Machine-learning estimates, not calculations

wurtzite AlN [P63mc], Mo on Al's site next to Si on N's site / ML-predicted HSE06 / binding energy (positive if they attract) (Mo_Al(+1) + Si_N(-1) → Mo_Al–Si_N(0)) 1.92 eV
HfO2 [Pca21], Lu on Hf's site next to Re on Hf's site / surrogate HSE06 / binding energy (positive if they attract) (Lu_Hf(-1) + Re_Hf(-2) → Lu_Hf–Re_Hf(-3)) -0.16 eV
theta-Al₂O₃, Si-Y pair (Si_Al–Y_Al) / surrogate HSE06 / binding energy (positive if they attract) (Si_Al(+1) + Y_Al(0) → Si_Al–Y_Al(+1)) 0.14 eV
4H-CSi, Fe-Si pair (Fe_C–Si_C) / ML-predicted HSE06 / binding energy (positive if they attract) (Fe_C(0) + Si_C(0) → Fe_C–Si_C(0)) 0.38 eV